Within ML-r2SCAN, OsRu on amorphous ZrO2 (remark: a learned potential made the glass) is found to have a work per unit area to separate the interface without relaxation of 2.3 J/m².